Estimates for ideal, clean interfaces

We ran ML-predicted r2SCAN+rVV10 on a film of tetragonal HgCdTe$_2$(001) [zincblende (100)] on orthorhombic ThSe$_2$(100) and found that its work of separation is 0.28 J/m². We ran ML-predicted r2SCAN+rVV10 on a film of orthorhombic ScGe(001) on β-YSF(0001) (remark: this method failed a lab check: work of separation) and found that its work of separation is 1.08 J/m². When a film of TiSi$_2$(010) (Cmcm) on orthorhombic Ta$_3$S$_2$(010) is calculated with ML-predicted r2SCAN+rVV10, the work of separation is 1.27 J/m². We ran ML-predicted r2SCAN+rVV10 on a film of tetragonal TiAl$_3$(112) on cubic AlP(110) (remark: this method failed a lab check: work of separation) and found that its work of separation is 1.66 J/m². When a film of orthorhombic HfSi(001) on CaCu5-type YCo$_5$(10-10) is calculated with ML-predicted r2SCAN+rVV10, the work of separation is 4.17 J/m². When a film of α-Ti$_3$AlC$_2$(0001) on hcp Er(0001) is calculated with ML-predicted r2SCAN+rVV10, the work of separation is 3.23 J/m². We ran ML-predicted r2SCAN+rVV10 on a film of 1T-PdTe$_2$(0001) on L21 Co$_2$FeAl(111) and found that its work of separation is 3.1 J/m². We ran ML-predicted r2SCAN+rVV10 on a film of cubic ScPt(110) on orthorhombic Co$_2$Si(101) and found that its work of separation is 3.63 J/m². We ran ML-predicted r2SCAN+rVV10 on a film of α-Ta(111) on hexagonal Ru(10-11) and found that its work of separation is 5.49 J/m². When Pnma MgB4(100) on Immm Li2PdO2(001) is calculated with ML-predicted r2SCAN+rVV10, the work of separation is 1.32 J/m². We ran ML-predicted r2SCAN+rVV10 on a film of rhombohedral Sb(0001) on rhombohedral RbTmO$_2$(0001) (remark: this method failed a lab check: work of separation) and found that its work of separation is 0.3 J/m². We ran ML-predicted r2SCAN+rVV10 on Pm-3m HoMg(100) on P63/mmc NiAs(10-10) and found that its work of separation is 3.47 J/m². When a film of cubic TiC(100) on cubic KCl(100) is calculated with ML-predicted r2SCAN+rVV10 (remark: this method failed a lab check: work of separation), the work of separation is 0.34 J/m². We ran ML-predicted r2SCAN+rVV10 on a film of monoclinic Ni$_3$Sn$_4$(20-1) on tetragonal ScVO$_4$(100) (remark: this method failed a lab check: work of separation) and found that its work of separation is 0.46 J/m². We ran ML-predicted r2SCAN+rVV10 on TiO$_2$(001) (anatase type) with an Os(0001) overlayer (remark: this method failed a lab check: a work of adhesion's change between two substrates) and found that its work of separation is 1.55 J/m². When a film of α-Ta(110) on perovskite CaSnO$_3$(100) is calculated with ML-predicted r2SCAN+rVV10 (remark: this method failed a lab check: work of separation), the work of separation is 3.61 J/m².